* Ru contact to InGaP2(001): ML-DFT-r2SCAN γ_int 0.60 J m⁻²
* ScPd2Ga on 3C-SiC(110): ML-DFT-r2SCAN γ_int 1.80 J m⁻²
* WIr contact to AlP(110): ML-DFT-r2SCAN γ_int 1.18 J m⁻²
* TiPt3 on diamond(110): ML-DFT-r2SCAN γ_int 4.31 J m⁻²
* HfGa3 contact to GaN(10-10): ML-DFT-r2SCAN γ_int 0.99 J m⁻²
* RuO2 on Ga2AsP(110): ML-DFT-r2SCAN γ_int -2.35 J m⁻²
* Hf2Ga contact to c-BN(001): ML-DFT-r2SCAN γ_int 2.48 J m⁻²
* HfPt3 on CdS(0001): ML-DFT-r2SCAN γ_int 1.13 J m⁻²
* ZrNi2Si2 contact to Ge(111): ML-DFT-r2SCAN γ_int 1.00 J m⁻²
* Gd3Si5 contact to InAlAs2(001): ML-DFT-r2SCAN γ_int -0.04 J m⁻²
* La2Ni3 contact to ZnS(001): ML-DFT-r2SCAN γ_int -2.27 J m⁻²
* VRh3 contact to ZnSe(110): ML-DFT-r2SCAN γ_int 1.12 J m⁻²
* AuGa contact to 3C-SiC(001): ML-DFT-r2SCAN γ_int 1.31 J m⁻²
* Gd3Si5 contact to α-Ga2O3(0001): ML-DFT-r2SCAN γ_int -3.65 J m⁻²
* Nb3Au on AlGaN2(000-1): ML-DFT-r2SCAN γ_int 0.59 J m⁻²
* CaPb3 contact to 4H-SiC(0001): ML-DFT-r2SCAN γ_int 1.52 J m⁻²